Estimated by a model fitted to DFT

{"formula": "cubic GaN(100)/tetragonal Cu2CdSiTe4(001) stack", "xc": "surrogate r²SCAN+rVV10", "work of separation [J m-2]": 1.8}
{"formula": "Pmmn RuB2(110) on Fd-3m Si(110)", "xc": "surrogate r²SCAN+rVV10", "remark": "this method failed a lab check: work of separation", "work of separation [J m-2]": 3.2}
{"formula": "Ta(110) deposited on Sn-terminated SrSnO3(010)", "xc": "surrogate r²SCAN+rVV10", "remark": "this method failed a lab check: a work of adhesion's change between two substrates", "work of separation [J m-2]": 3.9}
{"formula": "monoclinic Ni3Sn4(100)/chalcopyrite MgGeP2(001) stack", "xc": "surrogate r²SCAN+rVV10", "remark": "this method failed a lab check: work of separation", "work of separation [J m-2]": 2}
{"formula": "Pnma Co2Si(100) on Fm-3m Au(110)", "xc": "surrogate r²SCAN+rVV10", "work of separation [J m-2]": 3}
{"formula": "full-Heusler Co2FeAl(111)/orthorhombic ThSe2(101) stack", "xc": "surrogate r²SCAN+rVV10", "remark": "this method failed a lab check: work of separation", "work of separation [J m-2]": 2}
{"formula": "trigonal ZrS2(0001)/orthorhombic CsO(010) stack", "xc": "surrogate r²SCAN+rVV10", "work of separation [J m-2]": 0.5}
{"formula": "cubic HfW2(110)/chalcopyrite CuBS2(101) stack", "xc": "surrogate r²SCAN+rVV10", "remark": "this method failed a lab check: work of separation", "work of separation [J m-2]": 3.2}
{"formula": "Ba(110) deposited on Y2Si2O7(111)", "xc": "surrogate r²SCAN+rVV10", "remark": "this method failed a lab check: a work of adhesion's change between two substrates", "work of separation [J m-2]": 0.9}
{"formula": "orthorhombic IrSi(011)/orthorhombic Cu3Ge(100) stack", "xc": "surrogate r²SCAN+rVV10", "work of separation [J m-2]": 2.5}
{"formula": "hexagonal LaZn5(0001)/cubic LaMg2(111) stack", "xc": "surrogate r²SCAN+rVV10", "work of separation [J m-2]": 2.4}
{"formula": "Fm-3m TaN(100) on Pm-3m ZrRu(111)", "xc": "surrogate r²SCAN+rVV10", "work of separation [J m-2]": 3.4}
{"formula": "cubic Ir(110)/orthorhombic BaSiN2(010) stack", "xc": "surrogate r²SCAN+rVV10", "remark": "this method failed a lab check: work of separation", "work of separation [J m-2]": 1}
{"formula": "Pnnm OsP2(001) on P-3m1 Ba5Nb4O15(0001)", "xc": "surrogate r²SCAN+rVV10", "work of separation [J m-2]": 1}
{"formula": "trigonal TiSe2(0001)/tetragonal WB(001) stack", "xc": "surrogate r²SCAN+rVV10", "work of separation [J m-2]": 1}
{"formula": "body-centered cubic Nb(110)/orthorhombic Ca3GeO(121) stack", "xc": "surrogate r²SCAN+rVV10", "remark": "this method failed a lab check: work of separation", "work of separation [J m-2]": 1.1}
{"formula": "Cu3Au-type HfIr3(111)/hexagonal Sc2O2S(0001) stack", "xc": "surrogate r²SCAN+rVV10", "remark": "this method failed a lab check: work of separation", "work of separation [J m-2]": 1.4}
{"formula": "tetragonal Nb4N5(100)/body-centered cubic Mo(100) stack", "xc": "surrogate r²SCAN+rVV10", "work of separation [J m-2]": 3.8}
{"formula": "Nb(110) on Y-ended YB2(11−21) (aluminium diboride structure)", "xc": "surrogate r²SCAN+rVV10", "remark": "this method has passed no lab check, and failed one on pairs that react", "work of separation [J m-2]": 2.2}
{"formula": "I4/mcm Ta5Si3(110) on C2/m HgCdO2(11-1)", "xc": "surrogate r²SCAN+rVV10", "remark": "this method failed a lab check: work of separation", "work of separation [J m-2]": 3.8}
{"formula": "Pnma PdSi(101) on Pnma BaH2(100)", "xc": "surrogate r²SCAN+rVV10", "remark": "this method failed a lab check: work of separation", "work of separation [J m-2]": 1.5}
{"formula": "Pm-3m Fe4N(100) on P63/mmc AlTi4N3(0001)", "xc": "surrogate r²SCAN+rVV10", "work of separation [J m-2]": 5.1}
{"formula": "tetragonal Hf5Te4(110)/orthorhombic BiTi8O7(010) stack", "xc": "surrogate r²SCAN+rVV10", "work of separation [J m-2]": 1}
{"formula": "cubic InSb(100)/hexagonal CdS(10-10) stack", "xc": "surrogate r²SCAN+rVV10", "work of separation [J m-2]": 0.6}
{"formula": "B2 YbIn(110)/β-Ta2N(10-10) stack", "xc": "surrogate r²SCAN+rVV10", "work of separation [J m-2]": 2.9}
{"formula": "pyrochlore Gd2Ti2O7(100)/NaCl-type NaI(100) stack", "xc": "surrogate r²SCAN+rVV10", "work of separation [J m-2]": 0.5}
{"formula": "orthorhombic MoP2(010)/monoclinic CuAl(10-1) stack", "xc": "surrogate r²SCAN+rVV10", "work of separation [J m-2]": 1.8}
{"formula": "cubic TiW(100) [bcc (100)]/hexagonal Nb3S4(10-10) stack", "xc": "surrogate r²SCAN+rVV10", "work of separation [J m-2]": 2.5}
{"formula": "tetragonal TiAlN2(001) [rock salt (100)]/cubic LaMg2(100) stack", "xc": "surrogate r²SCAN+rVV10", "work of separation [J m-2]": 1.4}
{"formula": "orthorhombic SrCaSi(100)/zircon GdVO4(110) stack", "xc": "surrogate r²SCAN+rVV10", "work of separation [J m-2]": 1.1}
{"formula": "cubic ZrRu(110)/Cu3Au-type VIr3(111) stack", "xc": "surrogate r²SCAN+rVV10", "work of separation [J m-2]": 5}
{"formula": "Pm-3n Nb3Te(100) on Pbam Ru5Si3(010)", "xc": "surrogate r²SCAN+rVV10", "work of separation [J m-2]": 4.6}